# Estimates from a network trained on simulations for real and hypothetical materials

* magnesium fluoride (110) [P4_2/mnm] grown on titanium trisulfide (001) [P2_1/m]: ML-r2SCAN+rVV10 interface dipole 0.2 eV
* P-421m AgYTe2(001) on Fm-3m CaF2(110), fit 2: ML-r2SCAN+rVV10 interface dipole 1.9 eV
* lead sulfide (111) [Fm-3m] grown on La4Ti3O12(0001) [R-3]: ML-r2SCAN+rVV10 interface dipole 0.8 eV
* TiW(100) [Fd-3m] [bcc (100)] grown on indium monoselenide (0001) [P-6m2]: ML-r2SCAN+rVV10 interface dipole -1.4 eV
* lead sesquioxide (10-1) [P2_1/c] grown on lead telluride (100) [Fm-3m]: ML-r2SCAN+rVV10 interface dipole 0.0 eV
* barium magnesium fluoride (010) [Cmc2_1] grown on copper germanium selenide (010) [Cc]: ML-r2SCAN+rVV10 interface dipole -0.7 eV
* Pnma MoO3(100) on Fd-3m Ge(100): ML-r2SCAN+rVV10 interface dipole 2.1 eV
* molybdenum phosphide (0001) [P-6m2] grown on silver aluminum telluride (101) [I-42d]: ML-r2SCAN+rVV10 interface dipole -0.4 eV
* tin monoxide (001) [P4/nmm] grown on DyNiSb(110) [F-43m]: ML-r2SCAN+rVV10 interface dipole 0.3 eV
* P4/nmm LaOBr(001) on Fm-3m SrSe(100): ML-r2SCAN+rVV10 interface dipole 0.0 eV
* molybdenum disulfide (0001) [P6_3/mmc] grown on cadmium tin phosphide (110) [I-42d], lattice match 3: ML-r2SCAN+rVV10 interface dipole 0.1 eV
* actinium bromide (10-11) [P6_3/m] grown on barium titanate (210) [P4mm]: ML-r2SCAN+rVV10 interface dipole 1.7 eV
* P-3m1 SrMg2N2(0001) on P63/mmc MoTe2(0001), fit 2: ML-r2SCAN+rVV10 interface dipole -0.8 eV
* tin monosulfide (100) [Pnma] grown on 4H silicon carbide (11-20): ML-r2SCAN+rVV10 interface dipole -1.0 eV
* tungsten disilicide (101) [I4/mmm] grown on Mg4Nb2O9(0001) [P-3c1]: ML-r2SCAN+rVV10 interface dipole 1.2 eV
* dysprosium oxytelluride (103) [I4/mmm] grown on CaPtO3(011) [Cmcm]: ML-r2SCAN+rVV10 interface dipole -1.3 eV
* ruthenium(0001) [P6_3/mmc] grown on Ca4P2O(001) [I4/mmm]: ML-r2SCAN+rVV10 interface dipole 3.0 eV
* Nb3B4(001) [Immm] grown on neodymium oxide (01-11) [P-3m1]: ML-r2SCAN+rVV10 interface dipole 1.7 eV
* magnesium fluoride (100) [P4_2/mnm] grown on magnesium titanate (0001) [R-3]: ML-r2SCAN+rVV10 interface dipole 1.0 eV
* InGaP2(100) [P-4m2] [zincblende (110)] grown on lithium bromide (100) [Fm-3m]: ML-r2SCAN+rVV10 interface dipole 0.5 eV
* boron nitride (0001) [P6_3/mmc] grown on TaRuSb(110) [F-43m]: ML-r2SCAN+rVV10 interface dipole -1.0 eV
* BaCu4S3(010) [Cmcm] grown on silica(101) [P4_12_12]: ML-r2SCAN+rVV10 interface dipole -3.8 eV
* lithium oxide (111) [Fm-3m] grown on silver sulfate (111) [Fddd]: ML-r2SCAN+rVV10 interface dipole -1.6 eV
* rubidium chloride (100) [Fm-3m] grown on titanium dioxide (100) [P4_2/mnm]: ML-r2SCAN+rVV10 interface dipole -0.8 eV
* barium molybdate (001) [I4_1/a] grown on SrTiN2(001) [P4/nmm]: ML-r2SCAN+rVV10 interface dipole 0.9 eV
* zirconium nitride (100) [Fm-3m] grown on strontium hydride chloride (001) [P4/nmm]: ML-r2SCAN+rVV10 interface dipole -0.1 eV
* nickel monosilicide (001) [Pnma] grown on titanium dioxide (100) [P4_2/mnm]: ML-r2SCAN+rVV10 interface dipole -0.9 eV
* Ti9Se2(010) [Pbam] grown on tantalum oxynitride (111) [P2_1/c]: ML-r2SCAN+rVV10 interface dipole -0.5 eV
* Pmmn Cu3Sn(001) on P63/mmc WSe2(0001): ML-r2SCAN+rVV10 interface dipole 0.3 eV
* Nb5Te4(110) [I4/m] grown on zinc sulfide (110) [F-43m]: ML-r2SCAN+rVV10 interface dipole -0.5 eV
* Cu2ZnSiTe4(110) [I-42m] grown on calcium titanate (100) [P4mm]: ML-r2SCAN+rVV10 interface dipole 0.8 eV
* barium stannate (110) [Pm-3m] grown on Ag2BaS2(0001) [P-3m1]: ML-r2SCAN+rVV10 interface dipole 0.1 eV